Machine-learning estimates, not calculations

o-HfO2 (Pca21), Cd_Hf substitutional defect paired with Si on the Hf sublattice at nearest-neighbour distance by ML-estimated HSE06 -> binding energy (positive if they attract) (Cd_Hf(0) + Si_Hf(+1) → Cd_Hf–Si_Hf(+1)) 0.84 eV